NbGa3 on AlSb(001)
functional: ML-r²SCAN
interface energy: 1.15 J/m²

Cr3Si contact on AlP(110)
functional: ML-r²SCAN
interface energy: 2.08 J/m²

Zr2Rh contact on Si(110)
functional: ML-r²SCAN
interface energy: -0.46 J/m²

Zr2Pd contact on 3C-SiC(110)
functional: ML-r²SCAN
interface energy: 1.29 J/m²

V2AlC contact on ZnO(10-10)
functional: ML-r²SCAN
interface energy: -0.90 J/m²

CaSi contact on diamond(100)
functional: ML-r²SCAN
interface energy: 3.87 J/m²

MgIn on InAlP2(110)
functional: ML-r²SCAN
interface energy: 0.25 J/m²

NiGa contact on ZnO(10-10)
functional: ML-r²SCAN
interface energy: 1.11 J/m²

RhSi on 3C-SiC(001)
functional: ML-r²SCAN
interface energy: 1.64 J/m²

Lu5Si3 contact on 3C-SiC(100)
functional: ML-r²SCAN
interface energy: 1.92 J/m²

VSi2 on InAlP2(001)
functional: ML-r²SCAN
interface energy: 1.49 J/m²

NbRh contact on ZnTe(110)
functional: ML-r²SCAN
interface energy: 0.84 J/m²

ScCo contact on F-terminated diamond(111)
functional: ML-r²SCAN
interface energy: -5.09 J/m²

Rh2P contact on InP(110)
functional: ML-r²SCAN
interface energy: 0.83 J/m²

Ag contact on AlN(10-10)
functional: ML-r²SCAN
interface energy: 2.34 J/m²

VRh contact on Cd2SeTe(110)
functional: ML-r²SCAN
interface energy: 0.80 J/m²

Ni3Si contact on BP(110)
functional: ML-r²SCAN
interface energy: 1.74 J/m²

HfIr3 contact on 4H-SiC(0001)
functional: ML-r²SCAN
interface energy: 1.32 J/m²

La2Sb contact on ZnO(000-1)
functional: ML-r²SCAN
interface energy: -4.70 J/m²

ErAs contact on 3C-SiC(100)
functional: ML-r²SCAN
interface energy: 2.44 J/m²

ZrRu contact on InGaP2(110)
functional: ML-r²SCAN
interface energy: 0.31 J/m²

ScRe2 contact on AlN(0001)
functional: ML-r²SCAN
interface energy: 1.83 J/m²

LaRu2 contact on AlGaN2(000-1)
functional: ML-r²SCAN
interface energy: 0.33 J/m²

Pd3P contact on Ge(110)
functional: ML-r²SCAN
interface energy: 0.32 J/m²